Approximate values from a learned model for materials that may not exist:

BiCr17O36Ti3V3 (P1, no. 1) | ML-HSE06 hybrid DFT | estimated band gap: 1.8 eV
Co21Ni6B2Mo2Ir3 (P-6) | ML-r2SCAN meta-GGA | plasma frequency: 2.6 eV
In0.125Ga0.875As0.75Sb0.25/Zn0.9375Mg0.0625S0.3125Se0.6875 heterojunction, strained to InP (001) | ML-HSE06 + SOC (remark: this method failed a lab check) | electron barrier from the first layer into the second: 0.4 eV
TiRh4Zn3 (P4/mmm), (110) surface | ML-r2SCAN meta-GGA | work function: 4.7 eV
Si–Hf–La–O–N glass (16.6 at.% Si, 15.1 at.% Hf, 5.2 at.% La, 46.7 at.% O and 16.4 at.% N) | ML-r2SCAN meta-GGA (remark: a learned potential made the glass) | static dielectric constant: 14
Ag3Mg2Sr (Cmcm, no. 63) | ML-r2SCAN meta-GGA | shear modulus: 18 GPa
amorphous Ti52Sc48 oxide | ML-r2SCAN+rVV10 (remark: a learned potential made the glass) | formation energy: -3.5 eV/atom
amorphous Sb93Sc7 oxide | ML-r2SCAN meta-GGA (remark: a learned potential made the glass) | formation energy: -1.9 eV/atom